Surrogate-model predictions

cubic VN(100) deposited on hexagonal MgMoN₂(0001); ML-estimated r²SCAN+rVV10 (remark: this method failed a lab check: work of separation); ideal work of separation: 1.89 J/m²
Fm-3m Th(100) on C2/c Nb2O5(111); ML-estimated r²SCAN+rVV10 (remark: this method failed a lab check: work of separation); ideal work of separation: 2.93 J/m²